{"formula": "bilayer of GaO(OH)", "xc": "ML-r2SCAN+rVV10", "remark": "this method failed a lab check", "W_sep [J/m²]": 0.821}
{"formula": "bilayer SbReSe4", "xc": "ML-r2SCAN+rVV10", "remark": "this method failed a lab check", "W_sep [J/m²]": 0.329}